Estimated by a model fitted to DFT

ML-estimated HSE06 gives Ti incorporated on the Ga sublattice neighboring Mg incorporated on the Ga sublattice in wurtzite GaN a binding energy (positive = bound) for (Mg(Ga)–Ti(Ga))[0] from Mg(Ga)[1-] + Ti(Ga)[1+] of 0.6 eV. surrogate HSE06 predicts that Ta incorporated on the Hf sublattice neighboring Mn incorporated on the Hf sublattice in monoclinic HfO2 in P21/c, monoclinic (remark: shallow levels aren't counted) has a (1+/0) CTL above the VBM of 1.63 eV. ML-HSE06 gives the Li interstitial neighboring Ca incorporated on the Al sublattice in α-Al2O3 in R-3c, rhombohedral a binding energy (positive = bound) for (Ca(Al)–Li(i))[0] from Ca(Al)[1-] + Li(i)[1+] of 0.6 eV. ML-HSE06 gives the Ga self-interstitial neighboring Y incorporated on the Ga sublattice in monoclinic Ga2O3 a binding energy (positive = bound) for n-type limit, E_F = E_c of 0.23 eV. ML-estimated HSE06 predicts that the Fe interstitial neighboring the Co interstitial in Si-I has a binding energy (positive = bound) for n-type limit, E_F = E_c of 0.34 eV. ML-predicted HSE06 gives Ge incorporated on the Si sublattice neighboring B incorporated on the Si sublattice in beta-SiC a binding energy (positive = bound) for neutral defects of 0 eV. ML-estimated HSE06 gives W incorporated on the Zr sublattice neighboring P incorporated on the Zr sublattice in ordered Hf0.5Zr0.5O2 in Pc, monoclinic (ordered arrangement of the alloy atoms) a binding energy (positive = bound) for (P(Zr)–W(Zr))[1+] from P(Zr)[1+] + W(Zr)[0] of 0.25 eV. ML-HSE06 gives Cl incorporated on the O sublattice neighboring C incorporated on the Zn sublattice in wurtzite ZnO in P63mc, hexagonal a binding energy (positive = bound) for (C(Zn)–Cl(O))[3+] from C(Zn)[2+] + Cl(O)[1+] of -0.59 eV. estimated HSE06 gives I on N's site next to a vacancy of Al in wurtzite AlN in P63mc a binding energy (positive = bound) for (I(N)–Vac(Al))[1-] from I(N)[2+] + Vac(Al)[3-] of 4.93 eV. ML-HSE06 predicts that La incorporated on the Sr sublattice neighboring C incorporated on the O sublattice in tetragonal TiSrO3 (remark: shallow levels aren't counted) has a (1+/1-) CTL above the VBM of 2.69 eV.